Surrogate-model predictions

When Pt(111) on TiSi2(111) (C49 structure) is calculated with ML-estimated r2SCAN+rVV10 (remark: this method has passed no lab check, and failed one on pairs that react), the separation work is 4.24 J/m^2.

We ran ML-estimated r2SCAN+rVV10 on tetragonal TaAs(001) grown on monoclinic MgWO4(010) (remark: this method failed a lab check: work of separation) and found that its ideal work of separation (W_sep) is 2.41 J/m^2.

We ran ML-estimated r2SCAN+rVV10 on monoclinic NbSe3(001) grown on rhombohedral NaTlO2(10-14) (remark: this method failed a lab check: work of separation) and found that its ideal work of separation (W_sep) is 0.32 J/m^2.

We ran ML-estimated r2SCAN+rVV10 on orthorhombic Cd2GeAs4(001) grown on SiO2(110) [I-42d] and found that its ideal work of separation (W_sep) is 1.03 J/m^2.

When tetragonal Fe2B(001) grown on monoclinic InNbO4(010) is calculated with ML-estimated r2SCAN+rVV10 (remark: this method failed a lab check: work of separation), the ideal work of separation (W_sep) is 1.76 J/m^2.

When cubic TiN(100) grown on rock-salt InTe(110) is calculated with ML-estimated r2SCAN+rVV10, the ideal work of separation (W_sep) is 0.98 J/m^2.

When P63mc GaN(0001)A on Pbam Ca2SnO4(010) is calculated with ML-estimated r2SCAN+rVV10, the ideal work of separation (W_sep) is 2.49 J/m^2.

We ran ML-estimated r2SCAN+rVV10 on cubic Ag2O(100) grown on orthorhombic Ba2ZnAs2(010) and found that its ideal work of separation (W_sep) is 2.02 J/m^2.